ML estimates

We ran ML-hybrid DFT (HSE06) on N incorporated on the S sublattice (N_S) in orthorhombic LaS2 (remark: further charges may be stable) and found that its E(+1/0) - E_VBM is 0.16 eV.

We ran ML-DFT (r2SCAN) on a (1 0 0) slab of AgGaGeSe4 (#82) and found that its valence band maximum below the vacuum level is 5.95 eV.

We ran ML-DFT (r2SCAN) on a (3 3 1) slab of NNi2Zr4 (#227) and found that its WF is 3.49 eV.

When amorphous silicon yttrium titanium oxynitride (Si0.57Y0.27Ti0.16O0.933N0.622) is calculated with an ML model of a learned potential, the dens. is 3.67 g cm⁻³.